Surrogate-model predictions

{"compound": "Fd-3m YNi2(100) on a Pbam Ru5Si3(010) substrate", "method": "ML-predicted r2SCAN+rVV10", "work of separation per unit area [J/m2]": 3.82}
{"compound": "I41/amd HfSiO4(100) on an I41/a HfGeO4(112) substrate", "method": "ML-predicted r2SCAN+rVV10", "work of separation per unit area [J/m2]": 2.52}
{"compound": "P6/mmm ThIr5(10-10) on an I4/mmm Li2CN2(101) substrate", "method": "ML-predicted r2SCAN+rVV10", "remark": "this method failed a lab check: work of separation", "work of separation per unit area [J/m2]": 0.91}
{"compound": "Cmcm TlI(010) on an I-42d CuGaSe2(101) substrate", "method": "ML-predicted r2SCAN+rVV10", "work of separation per unit area [J/m2]": 0.36}
{"compound": "P63mc ZnO(10-10) on C2/c BiVO4(110)", "method": "ML-predicted r2SCAN+rVV10", "work of separation per unit area [J/m2]": 1}
{"compound": "Fm-3m CaTe(100) on Fm-3m KCl(100)", "method": "ML-predicted r2SCAN+rVV10", "work of separation per unit area [J/m2]": 0.53}
{"compound": "Pbcn Mo2C(111) on a R-3 Mo3Te4(01-12) substrate", "method": "ML-predicted r2SCAN+rVV10", "work of separation per unit area [J/m2]": 1.77}
{"compound": "P4/mmm NbIr(101) on Fd-3m MgAl2O4(111)", "method": "ML-predicted r2SCAN+rVV10", "remark": "this method failed a lab check: work of separation", "work of separation per unit area [J/m2]": 3.05}
{"compound": "R-3c Ti2O3(01-12) on P21/c LaTaO4(001)", "method": "ML-predicted r2SCAN+rVV10", "remark": "this method failed a lab check: work of separation", "work of separation per unit area [J/m2]": 1.37}
{"compound": "Fm-3m YSe(100) on a Pm-3m ScPt3(100) substrate", "method": "ML-predicted r2SCAN+rVV10", "work of separation per unit area [J/m2]": 3.28}
{"compound": "Fm-3m TiN(100) on a Pnnm OsSb2(101) substrate", "method": "ML-predicted r2SCAN+rVV10", "remark": "this method failed a lab check: work of separation", "work of separation per unit area [J/m2]": 1.41}
{"compound": "Fddd TiSi2(111) on a Pnnm Pd2B(101) substrate", "method": "ML-predicted r2SCAN+rVV10", "work of separation per unit area [J/m2]": 2.67}